These calculated values have been blurred a little, so none is exact.

The table lists the approximate r2SCAN (VASP, relaxed) change in electron Schottky barrier height for Sb for Si in the film (site 1, with 1 Ni and 3 Si as neighbours) at a contact of amorphous Ni0.50Si0.50 on Si, sample 3 as about -0.22 eV.
For the S-for-Si substitution at plane 2, site 1 (4-fold coordinated by Si) in a-Ti0.50Si0.50-on-Si contact sample 23, the change in electron Schottky barrier height at the approximate r2SCAN (VASP, relaxed) level of theory is -0.41 eV.
For Si-site Al at the junction of amorphous Ti0.50Si0.50 with Si (wide sample no. 9, plane 1, site no. 5, local environment: 2 Ti, 3 Si), we find the approximate r2SCAN (VASP, unrelaxed, cutoff ev: 450, datasets: semicore) change in electron Schottky barrier height to be 0.02 eV.
Density functional theory with approximate r2SCAN (Ansatz, on VASP's structure) puts the change in electron Schottky barrier height for As-doped a-Y0.33Si0.67/Si contact sample 3 (dopant on Si site 3, layer 1, coordination: 1 Y + 4 Si) at about -0.08 eV.
[approximate r2SCAN (Ansatz, on VASP's structure)] The change in electron Schottky barrier height for the antimony dopant occupying silicon site 22 (surrounded by 7 Ti, 1 Ge and 1 Si) in the film of an a-Ti0.50(Si,Ge)0.50-on-Si0.5Ge0.5 contact (wide sample 4) is -0.11 eV.
For As substituting for Si on the film side of the interface between Si and amorphous Ti0.33Si0.67 (sample 1, site 12, coordinated by 4 Ti and 4 Si), the change in electron Schottky barrier height at the approximate HSE06 with spin–orbit coupling level of theory is 0.13 eV.
The approximate r2SCAN (VASP, relaxed) value of the change in electron Schottky barrier height for Se substituting for Si on the film side of the interface between Si and amorphous Ti0.50Si0.50 (sample 8, site 10, coordinated by 7 Ti and 2 Si) is about -0.1 eV.
Question: For P for Si in the film (site 1, with 2 Ti and 2 Si as neighbours) at a contact of amorphous Ti0.50Si0.50 on Si, wide sample 9, what is the change in electron Schottky barrier height in approximate HSE06 with spin–orbit coupling? Answer: about -0.1 eV.
The table lists the approximate r2SCAN (VASP, unrelaxed, k points: 2) change in electron Schottky barrier height for B_Si at the a-Ti0.62(Si,Ge)0.38/Si0.5Ge0.5 contact (sample 1, plane 3, site 2, neighbours: 2 Ge, 2 Si) as about 0.3 eV.
Result for Sb for Ge in plane 4 (site 3, with 1 Ge and 3 Si as neighbours) at a contact of amorphous Ti0.50(Si,Ge)0.50 on Si0.5Ge0.5, sample 6, approximate HSE06 with spin–orbit coupling level, change in electron Schottky barrier height: about -0.7 eV.
Checked the approximate r2SCAN (VASP, relaxed) change in electron Schottky barrier height for Sb at film void site 1 (neighbors Ti ×3, Ge ×4, Si ×4) in a-Ti0.50(Si,Ge)0.50/Si0.5Ge0.5 contact stack sample #21 and got -0.02 eV.
Method: approximate r2SCAN (VASP, relaxed); property: change in electron Schottky barrier height; structure: Se substituting for Si on the film side of the interface between Si and amorphous Ti0.50Si0.50 (sample 11, site 1, coordinated by 6 Ti and 2 Si); value: about 0.01 eV.
Entry for Al for Ge in plane 5 (site 3, with 3 Ge and 1 Si as neighbours) at a contact of amorphous Ti0.50(Si,Ge)0.50 on Si0.5Ge0.5, sample 9: approximate r2SCAN (VASP, relaxed) change in electron Schottky barrier height = 1.12 eV.
System: B for Si in plane 4 (site 2, with 4 Si as neighbours) at a contact of amorphous Ti0.50Si0.50 on Si, sample 10; functional: approximate r2SCAN (VASP, relaxed, cells: 4, k points: 1); change in electron Schottky barrier height: about 0.9 eV.
